Machine-learning estimates, not calculations

| Crystal | Symmetry | System | Method | Result |
|---|---|---|---|---|
| GaN | P63mc | Mo hopping via vacancies, wurtzite, on Ga's site, paired with a vacancy of Ga, charge 0 | ML-predicted r2SCAN | diffusion barrier 2.86 eV |
| polar orthorhombic HfO2 | - | Mo_Hf substitution next to an O atom at an interstitial site | estimated HSE06 | neutral complex dissociation energy 2.32 eV |
| Al2O3 | C2/m | interstitially diffusing Ge in the -2 charge state, θ-phase | estimated r2SCAN | long-range migration barrier 0.62 eV |